A fitted model's guesses for possibly hypothetical materials (not simulated directly).

With ML-r2SCAN, we obtain for amorphous Co76Hf17Al7 (remark: a learned potential made the glass; the modulus is about 15% above a fully relaxed glass's) a Young's modulus of 145 GPa. With ML-r²SCAN+rVV10, we obtain for monolayer SnS on IrTe2 an unrelaxed W_sep of 0.39 J/m².